Machine-learning estimates, not calculations

ferroelectric orthorhombic HfO2, nearest-neighbour pair of S on the O sublattice and Ta on the Hf sublattice; surrogate HSE06 (remark: shallow levels aren't counted); transition level for +5/+3 relative to the VBM 1.28 eV
monoclinic ZrO2, F_i defect with a vacancy on the O sublattice as its nearest neighbour; ML-HSE06 (remark: shallow levels aren't counted); transition level for +1/0 relative to the VBM 4.18 eV
diamond cubic Si [Fd-3m], Ag_Si substitutional defect and substitutional Zn on the Si site side by side; surrogate HSE06 (remark: shallow levels aren't counted); E(+1/0) − E_VBM 0.09 eV
α-Al2O3 [R-3c], Ag_Al-O_i complex; estimated HSE06 (remark: shallow levels aren't counted); -2/-4 thermodynamic level (from VBM) 4.84 eV
diamond (C), Ga replacing a C atom next to a missing C atom; estimated HSE06 (remark: shallow levels aren't counted); ε(-1/-2) referenced to the valence band edge 3.34 eV
wurtzite GaN [P63mc], Mn_Ga substitution paired with Zn at a Ga site; ML-HSE06 (remark: shallow levels aren't counted); location of ε(-1/-2) above the valence band edge 2.28 eV
beta-Si3N4, Si vacancy next to interstitial K; ML-predicted HSE06 (remark: shallow levels aren't counted); position of the 0/-1 level above the VBM 1.03 eV
zinc-blende GaAs, Ca on Ga's site next to Nb on Ga's site; surrogate HSE06 (remark: shallow levels aren't counted); energy of the +1/0 transition above the valence band top 0.7 eV
zinc-blende CdTe, nearest-neighbour pair of C substituting for Te and Se at a site normally held by Te; surrogate HSE06 (remark: shallow levels aren't counted); (0/-2) level measured from the valence band maximum 0.51 eV
α-quartz SiO2, nearest-neighbor pair of a Li atom at an interstitial site and Ba at a Si site; ML-HSE06 (remark: shallow levels aren't counted); +2/+1 charge-state transition energy above the VBM 0.39 eV
h-BN [P63/mmc], first-neighbour pair formed by interstitial F and a single Ni interstitial; ML-estimated HSE06 (remark: shallow levels aren't counted); +1/0 charge-state transition energy above the VBM 1.61 eV
anatase TiO2, first-neighbour pair formed by substitutional W on the Ti site and one Cl atom in place of a host O atom; ML-predicted HSE06 (remark: shallow levels aren't counted); ε(+6/+5) above the valence band maximum 0.35 eV
wurtzite ZnO [P63mc], N at an O site next to Y at a Zn site; ML-HSE06 (remark: shallow levels aren't counted); (+1/0) level measured from the valence band maximum 0.82 eV
4H-SiC, nearest-neighbor pair of a K interstitial and a vacant C site; surrogate HSE06 (remark: shallow levels aren't counted); (0/-1) level measured from the valence band maximum 2.17 eV
CaF2 [Fm-3m], single N interstitial and Cl substituting for F side by side; estimated HSE06 (remark: shallow levels aren't counted); +3/+2 level relative to the VBM 1.41 eV
wurtzite AlN [P63mc], B_Al-Ta_Al pair; ML-predicted HSE06 (remark: shallow levels aren't counted); transition level above valence band (+2/+1) 3.52 eV
InGaZnO4 [P2/m], Si_O substitutional defect immediately neighbouring Nb substituting for Ga, an ordered alloy; ML-predicted HSE06 (remark: shallow levels aren't counted); +6/+4 ionization level above the VBM 0.99 eV
hexagonal La2O3, one Ti atom in place of a host La atom with substitutional Si on the La site as its nearest neighbour; estimated HSE06 (remark: shallow levels aren't counted); transition level above valence band (+1/0) 4.27 eV
SiGe, ordered as zinc blende (the real alloy is random), nearest-neighbour configuration of Mn substituting for Si and the B_Si substitutional defect; estimated HSE06 (remark: shallow levels aren't counted); location of ε(0/-1) above the valence band edge 0.34 eV
β-Ga2O3, complex of a Cr atom at an interstitial site and interstitial Ni; ML-estimated HSE06 (remark: shallow levels aren't counted); transition level above valence band (+1/0) 3.69 eV
HfZrO4 [Pc], Ga_Zr-Zn_Hf pair, an ordered alloy; ML-estimated HSE06 (remark: shallow levels aren't counted); (+2/+1) level measured from the valence band maximum 0.39 eV
rhombohedral LaAlO3, nitrogen atom occupying an oxygen site next to tin substituting for aluminum; surrogate HSE06 (remark: shallow levels aren't counted); +2/+1 level relative to the VBM 1.13 eV
rock-salt MgO, Hf occupying one Mg site paired with Be substituting for Mg at nearest-neighbour distance; estimated HSE06 (remark: shallow levels aren't counted); position of the 0/-1 level above the VBM 6.26 eV
ceria (CeO2) [Fm-3m], nearest-neighbor pair of a V_Ce vacancy and hafnium substituting for cerium; ML-predicted HSE06 (remark: shallow levels aren't counted); thermodynamic charge transition level (+1/0) from the valence band 0.95 eV
cubic InP [F-43m], Li-on-In substitution with the As_P substitutional defect as its nearest neighbour; ML-predicted HSE06 (remark: shallow levels aren't counted); position of the +1/0 level above the VBM 0.04 eV
HfSiO4 [I41/amd], La_Hf-Y_Si complex; ML-predicted HSE06 (remark: shallow levels aren't counted); 0/-1 level relative to the VBM 1.02 eV
cubic Sc2O3 [Ia-3], complex of Nb on the Sc sublattice and Al on the Sc sublattice at nearest-neighbour separation; surrogate HSE06 (remark: shallow levels aren't counted); ε(0/-1) above the valence band maximum 5.38 eV
bixbyite In2O3, Ga at an O site paired with a F interstitial; ML-predicted HSE06 (remark: shallow levels aren't counted); +3/+2 level, VBM-referenced 1.06 eV
quartz-type GeO2, complex of a La atom occupying a Ge site and an extra, interstitial N atom; ML-estimated HSE06 (remark: shallow levels aren't counted); ε(+2/+1) above the valence band maximum 0.88 eV
germanium, substitutional Br on the Ge sublattice paired with a Ti_Ge substitution; ML-predicted HSE06 (remark: shallow levels aren't counted); transition level above valence band (+3/+2) 0.09 eV